melt-quenched amorphous In0.12As0.31Te0.28Se0.29 by ML-r2SCAN+rVV10 (remark: a learned potential made the glass) → Young's modulus 21.4 GPa
a-Sc2O3/GaAs gate stack by ML-r2SCAN with hybrid band edges (remark: a learned potential made the glass; this method failed a lab check) → conduction-band offset ΔEc (Sc2O3 relative to GaAs) 1.92 eV
In0.9375Ga0.0625As0.875P0.125/MgSe interface, pseudomorphic on Zn0.375Cd0.625Se(001) by ML-HSE06+SOC (remark: this method failed a lab check) → hole barrier from In0.9375Ga0.0625As0.875P0.125 into MgSe 1.82 eV
Sr2MgTeO6 [C2/m], In on O's site by ML-DD-RSH-CAM (remark: further charges may be stable) → transition level ε(-/0) measured from the VBM 4.88 eV
P2Te [Pnma] by ML-r2SCAN meta-GGA → modulus of rigidity (G) 14.7 GPa
film of MnSi on a-HfO2 by ML-r2SCAN meta-GGA (remark: a learned potential made the glass; this method failed a lab check) → effective gate work function φm,eff 4.09 eV
C7H3N3O4 [Pbcn], (110) slab by ML-r2SCAN+rVV10 → γ_surf 0.17 J/m^2
CaCeCuO6Ti [R3] by ML-HSE06, on the structure from r2SCAN+U → optical dielectric constant 5.45
PdPt2Cu [P4/mmm], (104) surface by ML-r2SCAN meta-GGA → vacuum work function 5.35 eV
Ga2S5Sr2 [Pbca] by ML-r2SCAN meta-GGA → B0 43.5 GPa
interface between Sm and InP(110) by ML-r2SCAN meta-GGA → interfacial energy per unit area (γ_int) -3.61 J/m^2
AgTaO3/BiAl0.5Sc0.5O3 interface, pseudomorphic on LaScO3(001) by an ML model of a dielectric-dependent hybrid+SOC (remark: this method failed a lab check) → electron barrier from AgTaO3 into BiAl0.5Sc0.5O3 0.04 eV
K4CaCr3Br12 [Im-3] by ML-r2SCAN+rVV10 → estimated bandgap 0.72 eV
melt-quenched amorphous Si0.12Te0.08S0.8 by ML-r2SCAN with HSE06's shift (remark: a learned potential made the glass; this method failed a lab check) → estimated E_Tauc 1.75 eV
melt-quenched amorphous Ge0.05As0.41Sb0.21Se0.33 by ML-HSE06 hybrid DFT (remark: a learned potential made the glass) → estimated electronic gap not counting tail states 1.73 eV
a-Hf0.9Ho0.1O1.95/GaN gate stack by ML-r2SCAN with hybrid band edges (remark: a learned potential made the glass; this method failed a lab check; 4f levels left out) → conduction-band offset ΔEc (Hf0.9Ho0.1O1.95 relative to GaN) 1.85 eV
Hf2Si2Ta [P4/mbm] by ML-r2SCAN meta-GGA → resistivity ρ at 300 K 16.4 μΩ cm
Ti4SrN2 [P-62m] by ML-r2SCAN meta-GGA → formation energy per atom -0.99 eV atom⁻¹
Am2I8PbSn [C2/m] by ML-r2SCAN+rVV10 → CBM effective mass 1.74 m₀
iridium (Ir) [I4/mmm], dilute solid solution of ruthenium by ML-r2SCAN meta-GGA → solution energy relative to the elemental solute -0.10 eV
CMo2O13SiZr2 [Imm2], at a temperature of 300 K by ML-r2SCAN meta-GGA → monoisotopic lattice thermal conductivity 2.36 W/m-K
Rb2LiNp3O9 [P63] by ML-r2SCAN meta-GGA → static εr 15.4
V3In on amorphous ZrO2 by ML-r2SCAN meta-GGA (remark: a learned potential made the glass; this method failed a lab check) → effective gate work function φm,eff 3.99 eV
As2MgSr2 [Pmmn], temperature: 300 by ML-r2SCAN+rVV10 → isotope-pure κph at T = 300 K, averaged over directions (BTE, r2SCAN) 2.79 W/m-K
Zr2Pd on diamond(001) by ML-r2SCAN meta-GGA → interfacial energy per unit area (γ_int) 2.70 J/m^2
K3Sr2USe6 [C2/m], (001) surface, from the bulk band edges by ML-r2SCAN+rVV10 → VBM depth below vacuum 3.31 eV
titanium (Ti) [P6_3/mmc], dilute solid solution of aluminum by ML-r2SCAN meta-GGA → solution energy relative to the elemental solute -1.01 eV
Mg4S5Zn [R3m], neutral Mg vacancy, Mg-rich conditions by ML-r2SCAN meta-GGA → defect formation enthalpy ΔHf 6.22 eV
a-Al0.5Er0.5O1.29N0.14/GaN gate stack by ML-r2SCAN with hybrid band edges (remark: a learned potential made the glass; this method failed a lab check; 4f levels left out) → conduction-band offset ΔEc (Al0.5Er0.5O1.29N0.14 relative to GaN) 1.78 eV
Co2CuV [R-3m] by ML-r2SCAN meta-GGA (remark: without LO-TO splitting) → highest optical phonon frequency at Γ 304 cm-1
melt-quenched amorphous Ti0.11As0.31Se0.58 by ML-r2SCAN+rVV10 (remark: a learned potential made the glass) → formation energy E_f -0.26 eV atom⁻¹
Y2O3(110) [Ia-3]/Ca2GeO4(100) [Pnma] by ML-r2SCAN+rVV10 with HSE06 band edges → hole barrier from Y2O3 into Ca2GeO4 0.44 eV